Estimates for ideal, clean interfaces

Within ML-predicted r2SCAN+rVV10, an AlN(10-10)/LaCuOS(101) stack is found to have an ideal work of separation of 1.34 J/m2. Within ML-predicted r2SCAN+rVV10, Re(0001)/lithiophosphate-structured Li3PO4(110) (remark: this method failed a lab check: a work of adhesion's change between two substrates) is found to have an ideal work of separation of 0.67 J/m2. a Mg2Sn(111)/Tm2O2S(0001) stack was studied in ML-predicted r2SCAN+rVV10, where its ideal work of separation equals 1.02 J/m2. Cu(001)/Al-terminated 211 MAX-structured Ti2AlC(0001) was studied in ML-predicted r2SCAN+rVV10 (remark: this method has passed no lab check, and failed one on pairs that react), where its ideal work of separation equals 3.36 J/m2. Nb(110)/rock salt-structured HfN(001) was studied in ML-predicted r2SCAN+rVV10 (remark: this method has passed no lab check, and failed one on pairs that react), where its ideal work of separation equals 3.34 J/m2. Within ML-predicted r2SCAN+rVV10, a Ho(0001)/K2SO4(001) stack (remark: this method failed a lab check: work of separation) is found to have an ideal work of separation of 0.47 J/m2. Within ML-predicted r2SCAN+rVV10, a Hf2Ge(112)/Ho(0001) stack is found to have an ideal work of separation of 3.07 J/m2. a CoPt(001)/BaSiN2(010) stack was studied in ML-predicted r2SCAN+rVV10 (remark: this method failed a lab check: work of separation), where its ideal work of separation equals 0.74 J/m2. a Ni(110)/BiInO3(010) stack was studied in ML-predicted r2SCAN+rVV10 (remark: this method failed a lab check: work of separation), where its ideal work of separation equals 2.17 J/m2. Within ML-predicted r2SCAN+rVV10, an YFeO3(100)/CdP2(100) stack is found to have an ideal work of separation of 1.13 J/m2. a Bi2Ru2O7(111)/ZrS2(0001) stack was studied in ML-predicted r2SCAN+rVV10 (remark: this method failed a lab check: work of separation), where its ideal work of separation equals 0.85 J/m2. Within ML-predicted r2SCAN+rVV10, a ThNi2(10-11)/hexagonal Co(10-10) stack is found to have an ideal work of separation of 3.56 J/m2. Within ML-predicted r2SCAN+rVV10, Fd-3m PrMg2(110) on Pnma ZrPtGe(100) is found to have an ideal work of separation of 2.93 J/m2. Within ML-predicted r2SCAN+rVV10, P63/mmc Ti(0001) on Fd-3m LaNi2(111) is found to have an ideal work of separation of 2.91 J/m2. an Ac(110)/Cu3TaSe4(110) stack was studied in ML-predicted r2SCAN+rVV10 (remark: this method failed a lab check: work of separation), where its ideal work of separation equals 2.08 J/m2. a CaAg(001)/InN(11-20) stack was studied in ML-predicted r2SCAN+rVV10 (remark: this method failed a lab check: work of separation), where its ideal work of separation equals 1.73 J/m2. a MgCu2(110)/TaSe3(001) stack was studied in ML-predicted r2SCAN+rVV10, where its ideal work of separation equals 1.61 J/m2. Within ML-predicted r2SCAN+rVV10, Fm-3m Al(100) on Fm-3m MnS(100) (remark: this method failed a lab check: work of separation) is found to have an ideal work of separation of 0.81 J/m2. Within ML-predicted r2SCAN+rVV10, a Ni(111)/Y5Ge3(0001) stack is found to have an ideal work of separation of 3.01 J/m2. Within ML-predicted r2SCAN+rVV10, a Hf3Si2(100)/Li(100) stack is found to have an ideal work of separation of 2.13 J/m2. Within ML-predicted r2SCAN+rVV10, a Pt2B(0001)/Ti2O(0001) stack is found to have an ideal work of separation of 6.01 J/m2. Within ML-predicted r2SCAN+rVV10, Pb(001)/BN(0001) (layered boron nitride type) (remark: this method failed its lab check) is found to have an ideal work of separation of 0.3 J/m2. Within ML-predicted r2SCAN+rVV10, a RuAl(110)/AgAlTe2(101) stack (remark: this method failed a lab check: work of separation) is found to have an ideal work of separation of 1.69 J/m2. a TmAu(111)/Ga(001) stack was studied in ML-predicted r2SCAN+rVV10, where its ideal work of separation equals 2.29 J/m2.